Calculated results with some random noise added

| compound | space group | system | method | result |
|---|---|---|---|---|
| zinc-blende GaAs | F-43m | Be on Ga's site next to a vacancy of As | approximate HSE | (0/+2) CTL below the CBM 0.99 eV |
| monoclinic ZrO2 | - | yttrium at the zirconium position paired with tantalum at the zirconium position | approximate HSE | association energy (positive means attraction) for Ta_{Zr}[+1] + Y_{Zr}[0] -> (Ta_{Zr}-Y_{Zr})[+1] -0.27 eV |
| Al2O3 | R-3c | Ag_{i} diffusion, corundum, q = +2, unpaired electrons: 1 | approximate HSE | 3D migration energy barrier Em 2.32 eV |
| Si | - | selenium substitutional paired with an indium substitutional | approximate HSE | association energy (positive means attraction) for neutral defects 1.74 eV |